Formula & Space group & System & Functional & Remark & Result \\
\hline
cubic LaB$_{6}$(111)/cubic CaS(100) interface & - & - & ML-r2SCAN+rVV10 with HSE06 band edges & this method failed a lab check & electron barrier 1.09 eV \\
AlGeAs & R3m & As vacancy & ML-r2SCAN+rVV10 with HSE06 band edges & further charges may be stable & transition level above valence band (+1/0) 0.31 eV \\
Ti$_{2}$Ta$_{2}$In & R$\bar{3}$m & - & ML-DFT (r2SCAN) & - & plasma frequency 3.00 eV \\
Sc$_{2}$IrCu & Fm$\bar{3}$m & - & ML-DFT (r2SCAN) & - & phonon-limited resistivity at 300 K 14.9 μΩ cm \\